Rough figures, taken from calculations and perturbed at random

HfO2 in Pca21, N on O's site next to Sr on Hf's site / approximate HSE06 / binding energy (positive = bound) for N_O¹⁻ + Sr_Hf²⁻ → (N_O-Sr_Hf)³⁻: -0.91 eV
Al2O3 in R-3c, Pt migration by the interstitial mechanism, corundum, charge 0 / approximate HSE06 (remark: r2SCAN's barrier changed by +0.32 eV from the smaller supercell to the larger, so it may not be converged in the cell's size) / 3D migration barrier: 1.46 eV